Estimates, from a fitted model

Columns: ML-estimated atomic volume [Å³]; ML-estimated thermal conductivity [W/(m K)]; ML-estimated melting temperature T_m [K]; ML-estimated bulk modulus B [gigapascals]
KB15 | 8.49 57 2163 163
Co0.08H8Pd0.92C6N2Cl2 | 11.40 2.20 519 13.0
Ni6ScEu3As7 | 17.60 10.6 1479 66
Ti2K4LiF13 | 14.41 1.63 815 29.4
YNO | 12.88 6.5 1873 148
NaEuH3 | 13.93 4.12 920 29.4
Sr2SmVO6 | 14.74 2.01 2059 108
Al12Er4Fe (Im-3m, cubic) | 18.29 23.4 1527 92
Ca0.18Pb2.82O4 | 17.63 1.19 1067 48.6
Ge4HfTeCl2O7 | 19.32 1.78 1068 31.3
BaHOF | 14.86 2.34 1022 44.8
Na4BaC4Se2N6 | 19.30 1.64 747 20.0
Rb2NiW2S8 | 25.0 1.25 1034 20.6
Cu2Al3Tb | 16.70 36.3 1437 101
Ho2Al0.3Ga9.7Co3 | 16.07 21.6 1196 106
Bi3In11 | 28.0 18.9 355 37.1